formula & space group & theory & phonon contribution to the Helmholtz free energy (T = 298 K) [meV atom⁻¹] \\
\hline
PbO & R3 & ML-r2SCAN & -24 \\
rhombohedral Mg$_3$EuCl$_8$ & R$\bar{3}$m & ML-r2SCAN+rVV10 & -18 \\